# ML estimates for possibly hypothetical materials (not calculations)

* In₂MnPd₅ [Fmmm, orthorhombic]: ML-PBEsol phonon-limited resistivity at 300 K 10 μΩ cm
* ErSb [Fm-3m]: ML-PBEsol phonon-limited resistivity at 300 K 20 μΩ cm
* ordered ZrGe₀.₂₅Si₁.₇₅ [P1̄, triclinic]: ML-PBEsol phonon-limited resistivity at 300 K 20 μΩ cm
* NNbZr [P4/nmm, tetragonal]: ML-r2SCAN phonon-limited resistivity at 300 K 23 μΩ cm